Estimated by a model fitted to DFT

We ran ML-r2SCAN+rVV10 on cubic Ge(110) covered by cubic VN(100) (remark: this method failed a lab check: work of separation) and found that its separation work is 1.38 J m⁻².